Predictions of a model fitted to DFT.

ML-DFT-r2SCAN predicts that the tetragonal InV2O4(001) surface in #141 has a scalar surface stress ½ Tr f (positive if tensile) of 1.02 N/m.
ML-DFT-r2SCAN predicts that the trigonal CaCd2As2(10-10) surface in #164 has a scalar surface stress ½ Tr f (positive if tensile) of -0.05 N/m.
ML-DFT-r2SCAN predicts that the tetragonal PdNiSi4(100) surface in #123 has a scalar surface stress ½ Tr f (positive if tensile) of 1.07 N/m.
ML-DFT-r2SCAN gives the (112) surface of Ir2Ni3Rh3 in Pmmm a scalar surface stress ½ Tr f (positive if tensile) of 2.97 N/m.
ML-DFT-r2SCAN predicts that the orthorhombic AgW3(101) surface in #63 has a scalar surface stress ½ Tr f (positive if tensile) of 2.85 N/m.
ML-DFT-r2SCAN predicts that the (0001) surface of Nb10Ge6Te in P-31m has a scalar surface stress ½ Tr f (positive if tensile) of 2.39 N/m.
ML-DFT-r2SCAN predicts that the monoclinic Ca2Pt2Ga(11-1) surface in #15 has a scalar surface stress ½ Tr f (positive if tensile) of 1.17 N/m.
ML-DFT-r2SCAN gives the monoclinic CoNi3Si4(001) surface in #11 a scalar surface stress ½ Tr f (positive if tensile) of 0.66 N/m.